Output of a DFT surrogate for possibly hypothetical materials:

TiNi on InGaP2(110) by ML-r²SCAN with HSE06 band edges (remark: this method failed a lab check) → Ec − EF at the interface 0.72 eV